Approximate values from a learned model.

[ML-DFT-r2SCAN] Nb3Ir2 (No. 167), (10-11) facet: WF = 3.98 eV